ML estimates for materials that may not exist (not calculations)

ML-r²SCAN run on La5Ga4In (P4/mmm) finished: G = 25 GPa
ML-r²SCAN run on Al7 Ca2 Cu5 Pt3 (P-4m2, no. 115) finished: G = 39 GPa